Surrogate-model predictions

| compound | symmetry | system | functional | remark | result |
|---|---|---|---|---|---|
| wurtzite AlN | P63mc | As on N's site next to interstitial C | ML-HSE06 | shallow levels aren't counted | (+2/+1) charge transition level above the VBM 1.97 eV |
| m-HfO2 | - | Hf-site C adjacent to the Be interstitial | ML-predicted HSE06 | shallow levels aren't counted | (-3/-4) charge transition level above the VBM 5.22 eV |
| tetragonal SrTiO3 | - | Ti-site Ga adjacent to the Cu interstitial | estimated HSE06 | shallow levels aren't counted | (+2/+1) charge transition level above the VBM 0.53 eV |
| beta-Si3N4 | - | Be interstitial adjacent to the H interstitial | ML-estimated HSE06 | shallow levels aren't counted | (+1/-1) charge transition level above the VBM 4.48 eV |